1. Sn4H20Pb6N10O5 (#2): ML-r²SCAN+rVV10 electron effective mass m* 0.7 m₀